Neural-network predictions for possibly hypothetical materials

When Fe2AlO5Gd (space group Pbam) is calculated with ML-r2SCAN+U, the formation energy from the elements is -2.68 eV per atom.